{"compound": "tetragonal PdAg₂Ga₅", "space_group": "I4/mmm", "method": "ML-r2SCAN", "reflectance (450 nm) [%]": 74.0}
{"compound": "orthorhombic Ca₆LaSi₂Ge₇", "space_group": "Pmmn", "method": "ML-r2SCAN", "reflectance (450 nm) [%]": 44.2}
{"compound": "monoclinic GaSn₃IrPd₉S₃", "space_group": "C2/c", "method": "ML-r2SCAN", "reflectance (450 nm) [%]": 50.4}
{"compound": "tetragonal Sc₂NGa₂", "space_group": "P4/mbm", "method": "ML-r2SCAN", "reflectance (450 nm) [%]": 46.2}
{"compound": "trigonal Mg₂Au₃Ga", "space_group": "P3̄m1", "method": "ML-r2SCAN", "reflectance (450 nm) [%]": 81.8}
{"compound": "tetragonal Ca₄TiZnSn₃Ru", "space_group": "P4/mmm", "method": "ML-r2SCAN", "reflectance (450 nm) [%]": 46.8}
{"compound": "orthorhombic AgCrGeSe₄", "space_group": "Imma", "method": "ML-r2SCAN", "reflectance (450 nm) [%]": 35.2}
{"compound": "tetragonal YMg₈Ag₄", "space_group": "I4/mmm", "method": "ML-r2SCAN", "reflectance (450 nm) [%]": 62.7}
{"compound": "tetragonal Y₂Cu₄AlGe₃", "space_group": "P4̄m2", "method": "ML-r2SCAN", "reflectance (450 nm) [%]": 48.5}
{"compound": "tetragonal AuPd₃B", "space_group": "I4mm", "method": "ML-r2SCAN", "reflectance (450 nm) [%]": 51.0}
{"compound": "YPdGe3", "space_group": "Cmmm", "method": "ML-r2SCAN", "reflectance (450 nm) [%]": 50.9}
{"compound": "rhombohedral SrPd₂Mg₉", "space_group": "R3̄m", "method": "ML-r2SCAN", "reflectance (450 nm) [%]": 68.7}
{"compound": "tetragonal Ni₂PdPt", "space_group": "P4/mmm", "method": "ML-r2SCAN", "reflectance (450 nm) [%]": 66.2}
{"compound": "orthorhombic CdGa₉Fe₃Si₁₂Rh₁₂", "space_group": "Immm", "method": "ML-r2SCAN", "reflectance (450 nm) [%]": 45.4}
{"compound": "orthorhombic Sc₃Au₂In₂", "space_group": "Cmmm", "method": "ML-r2SCAN", "reflectance (450 nm) [%]": 47.0}
{"compound": "cubic La₁₂Ni₆P", "space_group": "Im3̄", "method": "ML-r2SCAN", "reflectance (450 nm) [%]": 51.2}
{"compound": "tetragonal La₃Ga₄Cl", "space_group": "I4/mcm", "method": "ML-r2SCAN", "reflectance (450 nm) [%]": 48.7}
{"compound": "hexagonal Ti₃W₁₀C₁₃", "space_group": "P6₃/mmc", "method": "ML-r2SCAN", "reflectance (450 nm) [%]": 48.0}
{"compound": "Ca2Pt4AuGa3", "space_group": "P-4m2", "method": "ML-r2SCAN", "reflectance (450 nm) [%]": 50.6}
{"compound": "orthorhombic PdInBi", "space_group": "Cmcm", "method": "ML-r2SCAN+rVV10", "reflectance (450 nm) [%]": 61.9}
{"compound": "rhombohedral YHfP₂", "space_group": "R3̄m", "method": "ML-r2SCAN", "reflectance (450 nm) [%]": 36.4}
{"compound": "orthorhombic Pd₃Sc", "space_group": "Cmmm", "method": "ML-r2SCAN", "reflectance (450 nm) [%]": 58.1}
{"compound": "Cu3Au3Pd", "space_group": "P63/m", "method": "ML-r2SCAN", "reflectance (450 nm) [%]": 54.5}
{"compound": "triclinic IrSi₄P₄", "space_group": "P1", "method": "ML-r2SCAN", "reflectance (450 nm) [%]": 37.3}